Neural-network predictions for materials that may not exist (not calculations):

With ML-r²SCAN, we obtain for the barium zirconium silver oxide Ba4ZrAg3O9 in Pm-3n a vibrational free energy at 100 K of 39.6 meV/atom.
Calculations on zinc replacing indium (Zn_In) in InBAs2 in P-6m2 (under the most favorable growth conditions for the defect) with ML-r2SCAN+rVV10 with HSE06 band edges (remark: further charges may be stable) yield an E_form at the VBM (q = 0) of 0.62 eV.
Calculations on a selenium antisite on the zinc site (Se_Zn) in barium zinc selenide Ba2Zn3Se5 in Cm (under the most favorable growth conditions for the defect) with ML-r2SCAN+rVV10 with HSE06 band edges (remark: further charges may be stable) yield an E_form at the VBM (q = 0) of 1.32 eV.
With ML-r²SCAN, we obtain for ScGa3Au2 intermetallic in Pmc21 a N(EF) including spin-orbit coupling of 0.300 per eV per atom.
With ML-r²SCAN, we obtain for the (112) surface of Tb3V2AsO12 in I41/a an occupied surface-state energy relative to the VBM of 0.55 eV.
With ML-r²SCAN, we obtain for the manganese gold selenide Mn2AuSe4 in Fd-3m a total magnetic moment per atom of 1.041 μB/atom.
With ML-r²SCAN, we obtain for ordered Cs1.2K0.8GeSe3 in Pnma a stabilisation energy of the electron polaron of 54 meV.
Calculations on amorphous H-Si (37 at.% Si, balance H, ρ = 2.073 g/cm³) with ML-r2SCAN+rVV10 (remark: a learned potential made the glass) yield an average bond length of 2.183 Å.
With ML-r²SCAN, we obtain for Ca6Mg12Sn3Sb9Pd2 in Pm a Drude plasma energy (maximum over directions) of 2.43 eV.
With ML-r²SCAN, we obtain for the barium rhodium germanide BaRh6Ge4 in P-6m2 a theoretical density of 9.9 g/cm3.
Calculations on ZnSn2As2 in Pc with ML-r2SCAN+rVV10 yield a total magnetic moment per atom of 0.000 μB/atom.
Calculations on CoPdTeO6 in P-31c with ML-r2SCANh yield a saturation magnetisation μ_0M_s of 0.003 T.